Estimated by a model fitted to DFT

Crystal, Symmetry, System, Theory, Result
ZnTe, -, "Al(i)^+3, zinc-blende", estimated HSE06, long-range migration barrier 1.23 eV
SiC, F-43m, "Mn on the Si site paired with a Si vacancy in the -1 charge state, 3C", surrogate r2SCAN, migration barrier 4.29 eV
Y3Al5O12, Ia-3d, "-3 state of interstitial N, garnet", ML-r2SCAN, migration energy 1.48 eV
monoclinic zirconium dioxide, -, "interstitial vanadium diffusion, q=+2", ML-predicted r2SCAN, migration barrier 2.7 eV
bixbyite Y2O3, -, Ni_Y bound to a nearest-neighbour Y vacancy carrying total charge -2, ML-predicted r2SCAN, long-range migration barrier 2.52 eV
polar orthorhombic HfO2, -, +1 state of vacancy-assisted P on O sites (with V_O), surrogate r2SCAN, kinetic barrier to long-range diffusion 1.68 eV
diamond, -, interstitial I atoms [0], surrogate HSE06, hopping barrier for long-range diffusion 5.16 eV